# A fitted model's guesses for possibly hypothetical materials (not calculations)

formula  symmetry  theory  hole effective mass [m_0]
CaMgRh₂O₅  #62  ML-r²SCAN  4.5
IrAs₃  #204  ML-r²SCAN  0.129
BaY₂Te₄  #8  ML-r²SCAN+rVV10  0.53
C10H8N2O4Zn  P-1  ML-r²SCAN+rVV10  9.2